copper barium oxide (Cu7Ba6O19) in P-1; ML-r²SCAN+U; minimum lattice thermal conductivity: 0.86 W/(m K)
yttrium rhodium selenide (Y2RhSe2) in C2/m; ML-r²SCAN (remark: probably metallic, and in good metals electrons carry most of the heat); minimum lattice thermal conductivity: 0.621 W/(m K)
NaPrSeS in P4/mmm; ML-r²SCAN+rVV10; minimum lattice thermal conductivity: 0.644 W/(m K)
Ba2Ca2CrBi3O12 in I-4m2; ML-r²SCAN+U (remark: probably metallic, and in good metals electrons carry most of the heat); minimum lattice thermal conductivity: 0.99 W/(m K)
La3Ni2Sb2N3 in I4/mmm; ML-r²SCAN (remark: probably metallic, and in good metals electrons carry most of the heat); minimum lattice thermal conductivity: 0.820 W/(m K)
BaCa2Pt3 in P6/mmm; ML-r²SCAN (remark: probably metallic, and in good metals electrons carry most of the heat); minimum lattice thermal conductivity: 0.474 W/(m K)
intermetallic La6MgZn5 in Immm; ML-r²SCAN (remark: probably metallic, and in good metals electrons carry most of the heat); minimum lattice thermal conductivity: 0.465 W/(m K)
intermetallic Sc4ZrMg in P4/mmm; ML-r²SCAN (remark: probably metallic, and in good metals electrons carry most of the heat); minimum lattice thermal conductivity: 0.757 W/(m K)
cobalt nickel oxide (Co7NiO8) in Pmmn; ML-r²SCAN; minimum lattice thermal conductivity: 1.71 W/(m K)
IrGe2 in I4/mcm; ML-r²SCAN (remark: probably metallic, and in good metals electrons carry most of the heat); minimum lattice thermal conductivity: 0.85 W/(m K)
palladium aluminum telluride (Pd5AlTe2) in I4/mmm; ML-r²SCAN (remark: probably metallic, and in good metals electrons carry most of the heat); minimum lattice thermal conductivity: 0.518 W/(m K)
intermetallic Ca4RhNi in C2/c; ML-r²SCAN (remark: probably metallic, and in good metals electrons carry most of the heat); minimum lattice thermal conductivity: 0.520 W/(m K)
SbTeSe3 in P21/m; ML-r²SCAN+rVV10 (remark: probably metallic, and in good metals electrons carry most of the heat); minimum lattice thermal conductivity: 0.309 W/(m K)
gallium zirconium sulfide (GaZr4S8) in F-43m; ML-r²SCAN (remark: probably metallic, and in good metals electrons carry most of the heat); minimum lattice thermal conductivity: 0.779 W/(m K)
zinc molybdenum selenide (Zn7Mo4Se19) in C2/m; ML-r²SCAN; minimum lattice thermal conductivity: 0.415 W/(m K)
intermetallic TiZn2 in P6_3/mmc; ML-r²SCAN (remark: probably metallic, and in good metals electrons carry most of the heat); minimum lattice thermal conductivity: 1.16 W/(m K)
intermetallic Nb4VFe in P-3m1; ML-r²SCAN (remark: probably metallic, and in good metals electrons carry most of the heat); minimum lattice thermal conductivity: 0.88 W/(m K)
Y2Ge3RhGa4 in P-4m2; ML-r²SCAN (remark: probably metallic, and in good metals electrons carry most of the heat); minimum lattice thermal conductivity: 0.651 W/(m K)
barium indium silicide (BaInSi) in P6_3/mmc; ML-r²SCAN (remark: probably metallic, and in good metals electrons carry most of the heat); minimum lattice thermal conductivity: 0.522 W/(m K)
intermetallic Mg4IrPt3 in P4/mmm; ML-r²SCAN (remark: probably metallic, and in good metals electrons carry most of the heat); minimum lattice thermal conductivity: 0.784 W/(m K)
Ti2Cu2Ir2GaAl in P21/m; ML-r²SCAN (remark: probably metallic, and in good metals electrons carry most of the heat); minimum lattice thermal conductivity: 0.92 W/(m K)
intermetallic Ca3PdZn in P2_1/m; ML-r²SCAN (remark: probably metallic, and in good metals electrons carry most of the heat); minimum lattice thermal conductivity: 0.458 W/(m K)
cerium rhodium platinum boride (Ce2Rh4Pt2B) in I4/mmm; ML-r²SCAN (remark: probably metallic, and in good metals electrons carry most of the heat); minimum lattice thermal conductivity: 0.790 W/(m K)
iron zirconium tungsten oxide (FeZrWO6) in C2/c; ML-r²SCAN+U; minimum lattice thermal conductivity: 1.35 W/(m K)
intermetallic ScCoRhGa in F-43m; ML-r²SCAN (remark: probably metallic, and in good metals electrons carry most of the heat); minimum lattice thermal conductivity: 1.10 W/(m K)
Ca2Pt3GaSi4 in P-4m2; ML-r²SCAN (remark: probably metallic, and in good metals electrons carry most of the heat); minimum lattice thermal conductivity: 0.743 W/(m K)
Y3VSe2 in Immm; ML-r²SCAN+rVV10 (remark: probably metallic, and in good metals electrons carry most of the heat); minimum lattice thermal conductivity: 0.710 W/(m K)
intermetallic La2Zr2NiPd3 in P-3m1; ML-r²SCAN (remark: probably metallic, and in good metals electrons carry most of the heat); minimum lattice thermal conductivity: 0.534 W/(m K)
copper zinc chromium sulfide (CuZnCr4S8) in P31m; ML-r²SCAN+rVV10 (remark: probably metallic, and in good metals electrons carry most of the heat); minimum lattice thermal conductivity: 0.98 W/(m K)
TiInGaBiPd in C2; ML-r²SCAN (remark: probably metallic, and in good metals electrons carry most of the heat); minimum lattice thermal conductivity: 0.551 W/(m K)
YbY4BiC2S2 in P4/mmm; ML-r²SCAN (remark: probably metallic, and in good metals electrons carry most of the heat); minimum lattice thermal conductivity: 0.820 W/(m K)
Mg2In2Sb in P-1; ML-r²SCAN+rVV10 (remark: probably metallic, and in good metals electrons carry most of the heat); minimum lattice thermal conductivity: 0.397 W/(m K)